Estimates from a network trained on simulations for materials that may not exist (not simulated directly):

When the gallium–zinc anti-site defect pair in Sc4Zn3Ga [R-3m] (charge: 0) is calculated with ML-r²SCAN, the energy required to interchange two atoms on nearby lattice sites is -0.02 eV.